Machine-learning estimates, not calculations

Calculations on hexagonal MgB<sub>2</sub>(0001) on an orthorhombic ThSe<sub>2</sub>(001) substrate with ML-estimated r2SCAN+rVV10 (remark: this method failed a lab check: work of separation) yield a separation work of 1.61 J/m2.

Calculations on Pm-3m ScRh3(100) on Pmc21 ScAlN2(010) [wurtzite (10-10)] with ML-estimated r2SCAN+rVV10 (remark: this method failed a lab check: work of separation) yield a separation work of 2.77 J/m2.

Calculations on hexagonal AlN(11-20) on a cubic Rb<sub>2</sub>S(111) substrate with ML-estimated r2SCAN+rVV10 yield a separation work of 0.28 J/m2.

Calculations on chalcopyrite AgGaTe<sub>2</sub>(110) on a cubic Mg<sub>2</sub>Si(110) substrate with ML-estimated r2SCAN+rVV10 yield a separation work of 1.37 J/m2.

Calculations on hexagonal YSi<sub>2</sub>(10-11) on a cubic RuAl(100) substrate with ML-estimated r2SCAN+rVV10 yield a separation work of 5.49 J/m2.

With ML-estimated r2SCAN+rVV10, we obtain for P4/mbm V3B2(201) on P-4m2 AlGaAs2(100) [zincblende (110)] (remark: this method failed a lab check: work of separation) a separation work of 2.5 J/m2.

With ML-estimated r2SCAN+rVV10, we obtain for hexagonal Mo<sub>2</sub>GaC(10-12) on an orthorhombic VB(010) substrate a separation work of 5.3 J/m2.

With ML-estimated r2SCAN+rVV10, we obtain for hexagonal TiB<sub>2</sub>(10-11) on a cubic YIr<sub>2</sub>(110) substrate a separation work of 4.14 J/m2.

With ML-estimated r2SCAN+rVV10, we obtain for orthorhombic Ba<sub>3</sub>P<sub>4</sub>(110) on a tetragonal AgAlSe<sub>2</sub>(101) substrate a separation work of 0.87 J/m2.

With ML-estimated r2SCAN+rVV10, we obtain for fcc Cu(100) on a monoclinic Ta<sub>6</sub>S(001) substrate a separation work of 4.48 J/m2.

Calculations on cubic Ir<sub>3</sub>Ge<sub>7</sub>(100) on an orthorhombic YGe<sub>3</sub>(010) substrate with ML-estimated r2SCAN+rVV10 yield a separation work of 2.72 J/m2.

Calculations on R-3c NdAlO3(10-11) on R-3m GaGeTe(0001) with ML-estimated r2SCAN+rVV10 yield a separation work of 0.33 J/m2.

With ML-estimated r2SCAN+rVV10, we obtain for tetragonal Mn<sub>2</sub>Au(001) on a hexagonal Zr(0001) substrate a separation work of 3.51 J/m2.

With ML-estimated r2SCAN+rVV10, we obtain for cubic LiBr(100) on an orthorhombic LaRhO<sub>3</sub>(100) substrate a separation work of 0.81 J/m2.

With ML-estimated r2SCAN+rVV10, we obtain for hexagonal ScB<sub>2</sub>(10-11) on a zircon-type HfSiO<sub>4</sub>(101) substrate (remark: this method failed a lab check: work of separation) a separation work of 1.7 J/m2.

Calculations on orthorhombic NbB(010) on a tetragonal Mo<sub>3</sub>B<sub>2</sub>(110) substrate with ML-estimated r2SCAN+rVV10 yield a separation work of 5.57 J/m2.